Predictions of a model fitted to DFT for known or invented materials (not calculations).

Sb2GaS (space group Cmcm, No. 63); ML-DFT (r2SCAN); plasma frequency: 4.38 eV